DySc2V2Ir4Ru5 (space group P4/mmm) was studied in ML-r2SCAN, where its electron-phonon resistivity at 300 K equals 15.6 uOhm cm.
Within ML-r2SCAN, Mg5ON4 (space group Cmcm) is found to have an incompressibility of 133 GPa.